Calculated results with some random noise added

approximate HSE run on c-elemental silicon, defect pair of substitutional As and a C interstitial defect finished: Ec − ε(+/0) = 0.46 eV
approximate HSE run on monoclinic HfO2 (P21/c), Sr on Hf's site next to Ta on Hf's site (remark: the host may rearrange around Sr_Hf–Ta_Hf(+2); the host may rearrange around Sr_Hf–Ta_Hf(+1)) finished: Ec − ε(2+/+) = 5.44 eV